Surrogate-model predictions for possibly hypothetical materials

formula & space group & theory & remark & result \\
\hline
cubic BaSnO$_3$(100) covered by orthorhombic Na$_2$PtO$_2$(010) & - & ML-r2SCAN+rVV10 with HSE06 band edges & - & valence band lineup (Na$_2$PtO$_2$ measured from BaSnO$_3$) 2.1 eV \\
pyrochlore Bi$_2$Ru$_2$O$_7$(100) on top of cubic TiN(100) & - & ML-r2SCAN+rVV10 & this method failed a lab check & separation work 1.9 J/m^2 \\
K$_2$Pu$_3$O$_8$(SeO$_3$)$_2$ & P-1 & ML-HSE06 & - & estimated VBM–CBM gap 2.8 eV \\
AlB2-type YSi$_2$(10-10) on top of cubic SrO(100) & - & ML-r2SCAN+rVV10 & this method failed a lab check & separation work 0.9 J/m^2 \\
amorphous Ta83Zr17 oxide & - & ML-r2SCAN with HSE06's shift & a learned potential made the glass; this method failed a lab check & estimated Tauc gap 4.7 eV \\
Cs$_3$(NH$_3$)$_4$F$_3$ & I-43d & ML-r2SCAN & - & estimated VBM–CBM gap 5.7 eV \\
RaAl$_4$Tl$_2$O$_9$ & R3c & ML-HSE06 & - & high-frequency relative permittivity 3.2 \\
Al$_{0.6}$Si$_{0.4}$O$_{0.38}$N$_{0.88}$/In$_2$AsP heterojunction & - & ML-r2SCAN with hybrid band edges & a learned potential made the glass; this method failed a lab check & conduction-band offset ΔE$_c$ (Al$_{0.6}$Si$_{0.4}$O$_{0.38}$N$_{0.88}$ relative to In$_2$AsP) 2.8 eV \\